Approximate values from a learned model for possibly hypothetical materials (not first-principles results).

According to ML-r²SCAN+rVV10 with HSE06 band edges, a HfSi2 (010) contact on BiGaO3 (100) (remark: this method failed a lab check) has a Schottky barrier height for electrons of 0.4 eV.